Machine-learning estimates for real and hypothetical materials (not simulated directly).

| formula | symmetry | functional | energy of cohesion [eV/atom] |
|---|---|---|---|
| Pd$_{3}$Fe$_{3}$Ag$_{2}$ | Pmmm, orthorhombic | ML-r2SCAN | 4.0 |
| Tl2YPuS4 | P2/m | ML-r²SCAN+rVV10 | 4.8 |
| CaZn2(PO4)2 | P-1 | ML-r2SCAN | 5.1 |
| Ba$_{2}$Pd$_{4}$ZnBi$_{3}$ | P-4m2, tetragonal | ML-r²SCAN+rVV10 | 3.8 |
| InGa8Rh8C | P-1 | ML-r2SCAN | 4.8 |
| MgTe$_{3}$ | I4/mcm, tetragonal | ML-r²SCAN+rVV10 | 2.7 |
| Ba3As2Se6 | P-3 | ML-r²SCAN+rVV10 | 4.0 |
| InGa$_{4}$SbPbO$_{12}$ | C2, monoclinic | ML-r2SCAN | 4.6 |
| CdZn$_{4}$S$_{5}$ | P2, monoclinic | ML-r²SCAN+rVV10 | 3.2 |
| LaZrN$_{2}$ | Pmmn, orthorhombic | ML-r2SCAN | 6.5 |
| Na$_{2}$Mg$_{2}$Al$_{4}$Zn$_{3}$Pt$_{2}$Au$_{3}$ | P-4m2, tetragonal | ML-r2SCAN | 3.4 |
| Ca$_{2}$(SO$_{4}$)F$_{2}$ | C2/c, monoclinic | ML-r2SCAN | 5.3 |
| Ca$_{11}$Mn$_{3}$C$_{18}$ | R-3, rhombohedral | ML-r2SCAN | 5.5 |
| SrHf(AsO$_{4}$)$_{2}$ | C2/m, monoclinic | ML-r2SCAN | 5.4 |
| Zr$_{36}$AlSn$_{18}$P$_{17}$ | P-3m1, trigonal | ML-r2SCAN | 5.5 |
| Ag$_{4}$Pt | R-3m, rhombohedral | ML-r2SCAN | 3.4 |